Estimated by a model fitted to DFT

Task: estimate the ML-estimated DFT-HSE06 result for a sodium atom occupying a hafnium lattice site adjacent to a hafnium vacancy (Na<sub>Hf</sub>–V<sub>Hf</sub>) in monoclinic HfO<sub>2</sub>.
Answer: binding energy (positive if they attract) (between neutral defects) 1.56 eV

Task: estimate the ML-estimated DFT-HSE06 result for an aluminum atom occupying an indium lattice site adjacent to a tantalum atom occupying a zinc lattice site (Al<sub>In</sub>–Ta<sub>Zn</sub>) in InGaZnO<sub>4</sub> (indium gallium zinc oxide) [P2/m, #10] (long-range-ordered alloy).
Answer: binding energy (positive if they attract) (Al_In(0) + Ta_Zn(+1) → Al_In–Ta_Zn(+1)) 0.1 eV

Q: What does ML-estimated DFT-HSE06 give for Sb on Sc's site next to Y on Sc's site in cubic Sc2O3 [Ia-3]?
A: The binding energy (positive if they attract) (Sb_Sc(-2) + Y_Sc(0) → Sb_Sc–Y_Sc(-2)) is 0.2 eV.

Task: estimate the ML-DFT-HSE06 result for an arsenic atom occupying an oxygen lattice site adjacent to an antimony atom occupying a silicon lattice site (As<sub>O</sub>–Sb<sub>Si</sub>) in alpha-quartz SiO<sub>2</sub> [P3<sub>2</sub>21, #154].
Answer: binding energy (positive if they attract) (As_O(+2) + Sb_Si(+1) → As_O–Sb_Si(+3)) 0.05 eV

Task: estimate the ML-predicted DFT-HSE06 result for a cadmium atom occupying a gallium lattice site adjacent to a nitrogen-on-gallium antisite (Cd<sub>Ga</sub>–N<sub>Ga</sub>) in wurtzite GaN [P6<sub>3</sub>mc, #186].
Answer: binding energy (positive if they attract) (Fermi level at the valence band's top) 1.09 eV

Task: estimate the surrogate DFT-HSE06 result for interstitial lithium adjacent to interstitial vanadium in 4H-SiC [P6<sub>3</sub>mc, #186].
Answer: binding energy (positive if they attract) (between neutral defects) 1.64 eV

Q: What does estimated DFT-HSE06 give for a calcium atom occupying a copper lattice site adjacent to a rhenium atom occupying a copper lattice site (Ca<sub>Cu</sub>–Re<sub>Cu</sub>) in cuprite Cu<sub>2</sub>O?
A: The binding energy (positive if they attract) (Ca_Cu(-1) + Re_Cu(+1) → Ca_Cu–Re_Cu(0)) is 0.89 eV.

Task: estimate the ML-estimated DFT-HSE06 result for substitutional Cu on the B site paired with substitutional S on the As site in cubic boron arsenide.
Answer: binding energy (positive if they attract) (between neutral defects) 2.8 eV

Q: What does estimated DFT-HSE06 give for a barium atom occupying an yttrium lattice site adjacent to a hafnium atom occupying an yttrium lattice site (Ba<sub>Y</sub>–Hf<sub>Y</sub>) in cubic Y<sub>2</sub>O<sub>3</sub> [Ia-3, #206]?
A: The binding energy (positive if they attract) (Fermi level at mid-gap) is 0.44 eV.

Task: estimate the ML-estimated DFT-HSE06 result for a beryllium atom occupying a titanium lattice site adjacent to interstitial manganese (Be<sub>Ti</sub>–Mn<sub>i</sub>) in anatase TiO<sub>2</sub>.
Answer: binding energy (positive if they attract) (Be_Ti(-2) + Mn_i(+5) → Be_Ti–Mn_i(+3)) 2.76 eV

Task: estimate the ML-DFT-HSE06 result for S on O's site next to a vacancy of In in bixbyite In2O3 [Ia-3].
Answer: binding energy (positive if they attract) (S_O(+4) + v_In(+1) → S_O–v_In(+5)) 6.71 eV

Task: estimate the ML-predicted DFT-HSE06 result for a gallium atom occupying a germanium lattice site adjacent to a selenium atom occupying an oxygen lattice site (Ga<sub>Ge</sub>–Se<sub>O</sub>) in quartz-type GeO<sub>2</sub>.
Answer: binding energy (positive if they attract) (Fermi level at mid-gap) 0.39 eV